Values estimated by a neural network.

ML-r²SCAN run on orthorhombic Bi5Ga5Rh2Y6 (Fmm2) finished: stiffness coefficient c12 = 50 GPa
ML-r²SCAN run on tetragonal O7Ra2SrTi2 (I4/mmm) finished: average acoustic velocity = 3.29 km/s
ML-HSE run on monoclinic AsGdH2O5(001) surface (P2_1), from the bulk band edges finished: electron affinity χ = 2.94 eV
ML-r²SCAN run on LaNiMg (C2/m) finished: reflectivity at 650 nm = 55.3 %
ML-r²SCAN+U shifted to the HSE06 gap run on tetragonal AsKMnO4 (I-4) finished: ordinary refractive index at 589 nm = 1.63
ML-r²SCAN+U run on trigonal Hg4Nb2O9 (P-3c1), 300 K finished: 50% thermal conductivity accumulation frequency = 36.5 1/cm
ML-r²SCAN+rVV10 run on tetragonal CoPSr (P4/nmm) finished: ε2^inter(1.25 eV) = 17.2
ML-r²SCAN run on BaSrAl4Ge2O12 (P-1) finished: stiffness coefficient c12 = 56 GPa